A fitted model's guesses.

We ran ML-r2SCAN+rVV10 with HSE06 band edges on Pb(111) on Li-terminated LiAlO$_2$(101) and found that its Φ$_{Bn}$ is 2.81 eV.

We ran ML-r2SCAN+rVV10 with HSE06 band edges on Mo(110) on Sc$_2$O$_3$(110) and found that its Φ$_{Bn}$ is 1.67 eV.

We ran ML-r2SCAN+rVV10 with HSE06 band edges on Sb(0001) on ZnGa$_2$O$_4$(001) and found that its Φ$_{Bn}$ is 1.25 eV.

When TiN(001) on Na$_2$O(111) is calculated with ML-r2SCAN+rVV10 with HSE06 band edges, the Φ$_{Bn}$ is 1.09 eV.

When CuPd(110) on AlN(11−20) (wurtzite structure) is calculated with ML-r2SCAN+rVV10 with HSE06 band edges, the Φ$_{Bn}$ is 3.30 eV.

When Li(110) on LaAlO$_3$(11$\bar{2}$0) is calculated with ML-r2SCAN+rVV10 with HSE06 band edges, the Φ$_{Bn}$ is 0.67 eV.

When Tl(0001) on BeO(11−20) (wurtzite structure) is calculated with ML-r2SCAN+rVV10 with HSE06 band edges, the Φ$_{Bn}$ is 4.36 eV.

When Sn(100) on NaTaO$_3$(120) is calculated with ML-r2SCAN+rVV10 with HSE06 band edges, the Φ$_{Bn}$ is -0.07 eV.